Within ML-DFT-HSE06, Dy substituting for Sr in tristrontium tungstate (R-3, rhombohedral) (remark: further charges may be stable; 4f levels left out) is found to have a charge-state transition level (+/0) referenced to the VBM of 3.9 eV.
Zr on Sc's site in Sr3Sc2O6 (I4/mmm) was studied in ML-DD-RSH-CAM (remark: further charges may be stable), where its charge-state transition level (+/0) referenced to the VBM equals 4.7 eV.
Within ML-r2SCAN with HSE06 band edges, Si on Ga's site in Ga3AlAs4 (P-43m) (remark: further charges may be stable) is found to have a charge-state transition level (+/0) referenced to the VBM of 1.7 eV.
Cl substituting for O in C<sub>14</sub>H<sub>13</sub>N<sub>5</sub>O<sub>5</sub> (P-1, triclinic) was studied in ML-r2SCAN+rVV10 with HSE06 band edges (remark: further charges may be stable), where its charge-state transition level (+/0) referenced to the VBM equals 0.9 eV.
Within ML-r2SCAN+rVV10 with HSE06 band edges, F on S's site in AgScP2S6 (P-31c) (remark: further charges may be stable) is found to have a charge-state transition level (+/0) referenced to the VBM of 1.3 eV.
Al substituting for Mg in magnesium telluride (F-43m, cubic) was studied in ML-DFT-HSE06 (remark: further charges may be stable), where its charge-state transition level (+/0) referenced to the VBM equals 2.9 eV.
Within ML-r2SCAN with HSE06 band edges, Bi substituting for Pb in ordered PbZr<sub>0.2</sub>Ti<sub>0.8</sub>O<sub>3</sub> (Cmm2, orthorhombic) (remark: further charges may be stable) is found to have a charge-state transition level (+/0) referenced to the VBM of 3.0 eV.
Si substituting for Al in ordered In<sub>0.75</sub>Al<sub>0.25</sub>As (P-43m, cubic) was studied in ML-DFT-HSE06 (remark: further charges may be stable), where its charge-state transition level (+/0) referenced to the VBM equals 1.1 eV.
Within ML-DFT-HSE06, a native O interstitial in Sc<sub>3</sub>InO<sub>6</sub> (R-3, rhombohedral) (remark: further charges may be stable) is found to have a charge-state transition level (+/0) referenced to the VBM of 0.8 eV.
Within ML-r2SCAN with HSE06 band edges, Br substituting for S in LiGaSiS<sub>4</sub> (I-4, tetragonal) (remark: further charges may be stable) is found to have a charge-state transition level (+/0) referenced to the VBM of 2.9 eV.
Within ML-r2SCAN+rVV10 with HSE06 band edges, a native As interstitial in InAsSe<sub>3</sub> (C2/m, monoclinic) (remark: further charges may be stable) is found to have a charge-state transition level (+/0) referenced to the VBM of 0.8 eV.
Cl substituting for Se in Sc<sub>10</sub>Se<sub>19</sub> (P4<sub>2</sub>/n, tetragonal) was studied in ML-DFT-HSE06 (remark: further charges may be stable), where its charge-state transition level (+/0) referenced to the VBM equals 1.0 eV.
Cr on In's site in AgCd2InS4 (I-42m) was studied in ML-r2SCAN+rVV10 with HSE06 band edges (remark: further charges may be stable), where its charge-state transition level (+/0) referenced to the VBM equals 0.8 eV.
Nd on Ag's site in AgZn2GaSe4 (I-42m) was studied in ML-DFT-HSE06 (remark: further charges may be stable; 4f levels left out), where its charge-state transition level (+/0) referenced to the VBM equals 1.8 eV.
Within ML-r2SCAN with HSE06 band edges, Al substituting for Be in ordered BeGe<sub>0.5</sub>Si<sub>0.5</sub>As<sub>2</sub> (I-4, tetragonal) (remark: further charges may be stable) is found to have a charge-state transition level (+/0) referenced to the VBM of 1.2 eV.
Within ML-DFT-HSE06, a native Ga interstitial in InGaO<sub>3</sub> (P6<sub>3</sub>/mmc, hexagonal) (remark: further charges may be stable) is found to have a charge-state transition level (+/0) referenced to the VBM of 3.3 eV.